* I4₁/a BaMoO₄(101) with a Fm-3m ZrO₂(111) overlayer, lattice match 2: ML-r²SCAN+rVV10 with HSE06 band edges valence band lineup (film measured from the substrate) 0.38 eV
* Pc Ag₂ZnSiS₄(010) with a P-4m2 AlInP₂(100) [zincblende (110)] overlayer: ML-r²SCAN+rVV10 with HSE06 band edges valence band lineup (film measured from the substrate) 0.76 eV
* P4/nmm LaOF(100) with a Pm-3m Sr₃BiN(110) overlayer: ML-r²SCAN+rVV10 with HSE06 band edges valence band lineup (film measured from the substrate) 4.08 eV
* Ibam Ba₂ZnBi₂(010) with a Fm-3m CaO(100) overlayer: ML-r²SCAN+rVV10 with HSE06 band edges valence band lineup (film measured from the substrate) -3.37 eV
* F-43m AlSb(111)A with a R-3m CuRhO₂(10-14) overlayer, lattice match 3: ML-r²SCAN+rVV10 with HSE06 band edges valence band lineup (film measured from the substrate) -0.79 eV
* Fm-3m RbBr(100) with an I4/mcm SrS₂(112) overlayer: ML-r²SCAN+rVV10 with HSE06 band edges valence band lineup (film measured from the substrate) 2.98 eV
* P42/mnm GeO2(101) on Cmcm SnSe(010): ML-r²SCAN+rVV10 with HSE06 band edges valence band lineup (film measured from the substrate) -3.54 eV
* Fd-3m Si(111) with a P-31m SrSb₂O₆(10-12) overlayer, lattice match 2: ML-r²SCAN+rVV10 with HSE06 band edges valence band lineup (film measured from the substrate) -3.80 eV
* P-4m2 CdZnTe2(100) [zincblende (110)] on Pmmm KAuO2(010): ML-r²SCAN+rVV10 with HSE06 band edges valence band lineup (film measured from the substrate) -0.53 eV
* Im-3 IrAs3(110) on Fm-3m RbF(100), fit 2: ML-r²SCAN+rVV10 with HSE06 band edges valence band lineup (film measured from the substrate) 4.96 eV
* F-43m CdSe(110) with a P2₁/c La₂SiO₅(010) overlayer: ML-r²SCAN+rVV10 with HSE06 band edges valence band lineup (film measured from the substrate) -1.72 eV
* F-43m CdTe(110) with a R-3m KLaO₂(10-14) overlayer: ML-r²SCAN+rVV10 with HSE06 band edges valence band lineup (film measured from the substrate) -0.95 eV
* R3m GeTe(11-20) with a Fm-3m Cs₂TeCl₆(100) overlayer: ML-r²SCAN+rVV10 with HSE06 band edges valence band lineup (film measured from the substrate) -1.45 eV
* Pna2₁ ZnCl₂(010) with a Fm-3m ThO₂(111) overlayer: ML-r²SCAN+rVV10 with HSE06 band edges valence band lineup (film measured from the substrate) 0.51 eV
* Amm2 KNbO₃(100) with a P4₂/mnm MgH₂(100) overlayer: ML-r²SCAN+rVV10 with HSE06 band edges valence band lineup (film measured from the substrate) 0.68 eV
* Pmn2₁ Te₂SO₇(010) with a C2/c Bi₂Se₃O₁₀(11-1) overlayer: ML-r²SCAN+rVV10 with HSE06 band edges valence band lineup (film measured from the substrate) 1.63 eV
* I-43m Ca₄Al₆O₁₃(100) with a P4₁2₁2 TeO₂(101) overlayer: ML-r²SCAN+rVV10 with HSE06 band edges valence band lineup (film measured from the substrate) 0.08 eV
* Ia-3d Gd₃Ga₅O₁₂(110) with a Pnnm CaCl₂(010) overlayer: ML-r²SCAN+rVV10 with HSE06 band edges (remark: 4f levels left out) valence band lineup (film measured from the substrate) 0.15 eV
* F-43m GaAs(110) with a P4/nmm PbClF(001) overlayer: ML-r²SCAN+rVV10 with HSE06 band edges valence band lineup (film measured from the substrate) -3.03 eV
* P41212 SiO2(100) on I41/a CaZnF4(001): ML-r²SCAN+rVV10 with HSE06 band edges valence band lineup (film measured from the substrate) 1.00 eV
* P2₁3 FeSi(110) with a R-3c IrF₃(10-14) overlayer: ML-r²SCAN+rVV10 with HSE06 band edges valence band lineup (film measured from the substrate) -0.13 eV
* R-3c InF₃(10-14) with a P3₂21 SiO₂(01-11) overlayer: ML-r²SCAN+rVV10 with HSE06 band edges valence band lineup (film measured from the substrate) 1.95 eV
* I4₁/amd TiO₂(101) with an I4mm BaSrTi₂O₆(100) [perovskite (110)] overlayer: ML-r²SCAN+rVV10 with HSE06 band edges valence band lineup (film measured from the substrate) 0.43 eV
* F-43m InP(111)A with a Fd-3m MgIn₂S₄(100) overlayer, lattice match 2: ML-r²SCAN+rVV10 with HSE06 band edges valence band lineup (film measured from the substrate) -1.14 eV
* P4₁2₁2 TeO₂(101) with a F-43m BP(110) overlayer: ML-r²SCAN+rVV10 with HSE06 band edges valence band lineup (film measured from the substrate) 1.83 eV
* Cmc2₁ Mg₂PN₃(100) with a F-43m BAs(110) overlayer: ML-r²SCAN+rVV10 with HSE06 band edges valence band lineup (film measured from the substrate) 0.25 eV
* I4/mmm Ca₄As₂O(001) with a F-43m AlP(110) overlayer, lattice match 2: ML-r²SCAN+rVV10 with HSE06 band edges valence band lineup (film measured from the substrate) -0.80 eV
* P6₃/mmc MoTe₂(0001) with a R-3m Sb₂Te₂Se(0001) overlayer, lattice match 2: ML-r²SCAN+rVV10 with HSE06 band edges valence band lineup (film measured from the substrate) 0.40 eV
* Ia-3 Dy₂O₃(110) with a Pmn2₁ Cu₂CdSiSe₄(010) overlayer: ML-r²SCAN+rVV10 with HSE06 band edges (remark: 4f levels left out) valence band lineup (film measured from the substrate) 1.75 eV
* Pna2₁ CdP₂(100) with a P6₃/mmc WSe₂(0001) overlayer: ML-r²SCAN+rVV10 with HSE06 band edges valence band lineup (film measured from the substrate) -0.27 eV
* P-1 HfZrO₄(101) [baddeleyite (-101)] with a F-43m GaAs(110) overlayer: ML-r²SCAN+rVV10 with HSE06 band edges valence band lineup (film measured from the substrate) 3.09 eV
* Pm-3m SrTiO₃(110) with a R32 Ga₇Te₁₀(01-12) overlayer: ML-r²SCAN+rVV10 with HSE06 band edges valence band lineup (film measured from the substrate) 2.45 eV